ML estimates for known or invented materials.

We ran ML-r²SCAN with HSE06 band edges on a HfZn2 contact to AlGaSb2 (110) (remark: this method failed a lab check) and found that its electron barrier height is 0.37 eV.